Properties predicted by machine learning for real and hypothetical materials (not simulated directly):

ML-r²SCAN with HSE06 band edges run on monoclinic Ag₂In₂S₅Zn in Cm, Pd_In, under the most favorable growth conditions for the defect (remark: further charges may be stable) finished: formation energy with Fermi level in mid gap = 1.37 eV
ML-r²SCAN+rVV10 with HSE06 band edges run on orthorhombic BaPd₄S₈Sr₃ in Pbcm, N_S, under the most favorable growth conditions for the defect (remark: further charges may be stable) finished: formation energy with Fermi level in mid gap = 3.45 eV
ML-r²SCAN+rVV10 with HSE06 band edges run on rhombohedral InSeSi in R3̄m, Hᵢ, under the most favorable growth conditions for the defect (remark: further charges may be stable) finished: formation energy with Fermi level in mid gap = 1.57 eV
ML-r²SCAN+rVV10 with HSE06 band edges run on monoclinic F₅GaIn₂ in C2/c, O_F, under the most favorable growth conditions for the defect (remark: further charges may be stable) finished: formation energy with Fermi level in mid gap = 0.24 eV
ML-r²SCAN+rVV10 with HSE06 band edges run on InGa2Te3 in C2/m, Sb on Te's site, in the growth that favours it most (remark: further charges may be stable) finished: formation energy with Fermi level in mid gap = 0.41 eV
ML-r²SCAN with HSE06 band edges run on cubic O₈Sr₆Zr in Fm3̄m, F_O, under the most favorable growth conditions for the defect (remark: further charges may be stable) finished: formation energy with Fermi level in mid gap = -1.24 eV
an ML model of the study of a defect (r²SCAN, against HSE06's band edges) run on wurtzite-derived N₂TiZn, La_N (remark: further charges may be stable) finished: defect's formation energy in mid-gap, under the growth that favours it = 4.78 eV
ML-r²SCAN with HSE06 band edges run on rhombohedral CuO₂Sc in R3̄m, H_O, under the most favorable growth conditions for the defect (remark: further charges may be stable) finished: formation energy with Fermi level in mid gap = 3.10 eV
ML-r²SCAN with HSE06 band edges run on orthorhombic BaCu₂S₃Sr in Pnma, Cu_Sr, under the most favorable growth conditions for the defect (remark: further charges may be stable) finished: formation energy with Fermi level in mid gap = 0.51 eV
ML-r²SCAN with HSE06 band edges run on Mg2SnSiP4 in I-4, Si on Sn's site, in the growth that favours it most (remark: further charges may be stable) finished: formation energy with Fermi level in mid gap = 0.16 eV
an ML model of the study of a defect (r²SCAN, against HSE06's band edges) run on monoclinic GeNbO₄ in Cm, Liᵢ (remark: further charges may be stable) finished: defect's formation energy in mid-gap, under the growth that favours it = 0.37 eV
ML-r²SCAN+rVV10 with HSE06 band edges run on monoclinic Cu₂GeNiSTe₃ in Cm, Va_Cu, under the most favorable growth conditions for the defect (remark: further charges may be stable) finished: formation energy with Fermi level in mid gap = 0.15 eV
ML-r²SCAN with HSE06 band edges run on orthorhombic AlLaMgS₄ in Imma, Bi_S, under the most favorable growth conditions for the defect (remark: further charges may be stable) finished: formation energy with Fermi level in mid gap = 1.15 eV
ML-r²SCAN+rVV10 with HSE06 band edges run on TlCuPS3 in P21/c, Cu on S's site, in the growth that favours it most (remark: further charges may be stable) finished: formation energy with Fermi level in mid gap = 1.47 eV
an ML model of the study of a defect (r²SCAN, against HSE06's band edges) run on wurtzstannite Cu₂Se₄SiZn, Eu_Cu (remark: further charges may be stable) finished: defect's formation energy in mid-gap, under the growth that favours it = 2.36 eV
ML-r²SCAN+rVV10 with HSE06 band edges run on tetragonal Cs₂HgS₂ in I4/mmm, Cs_Hg, under the most favorable growth conditions for the defect (remark: further charges may be stable) finished: formation energy with Fermi level in mid gap = 1.64 eV
ML-r²SCAN with HSE06 band edges run on palmierite-type Ba₃O₈V₂, Cu_V, under the most favorable growth conditions for the defect (remark: further charges may be stable) finished: formation energy with Fermi level in mid gap = 1.81 eV
an ML model of the study of a defect (r²SCAN, against HSE06's band edges) run on monoclinic CaO₃Si in P2₁/c, Fᵢ (remark: further charges may be stable) finished: defect's formation energy in mid-gap, under the growth that favours it = 0.86 eV
ML-r²SCAN with HSE06 band edges run on triclinic C₂₈H₃₄N₈O₈S₂ in P1̄, Oᵢ, under the most favorable growth conditions for the defect (remark: further charges may be stable) finished: formation energy with Fermi level in mid gap = 1.76 eV
ML-r²SCAN with HSE06 band edges run on TiTeO4 in C2/c, N on O's site, in the growth that favours it most (remark: further charges may be stable) finished: formation energy with Fermi level in mid gap = 3.13 eV
ML-r²SCAN+rVV10 with HSE06 band edges run on Y3As4RhSe12 in P21/m, Se vacancy, in the growth that favours it most (remark: further charges may be stable) finished: formation energy with Fermi level in mid gap = 1.31 eV
ML-r²SCAN with HSE06 band edges run on monoclinic O₂Zr in P2₁/c, F_O, under the most favorable growth conditions for the defect (remark: further charges may be stable) finished: formation energy with Fermi level in mid gap = -1.68 eV
an ML model of the study of a defect (r²SCAN, against HSE06's band edges) run on BaPo in P63/mmc, interstitial Ag (remark: further charges may be stable) finished: defect's formation energy in mid-gap, under the growth that favours it = 1.00 eV
ML-r²SCAN with HSE06 band edges run on orthorhombic As₃Ge₂Sb in Pbam, Va_As, under the most favorable growth conditions for the defect (remark: further charges may be stable) finished: formation energy with Fermi level in mid gap = 1.61 eV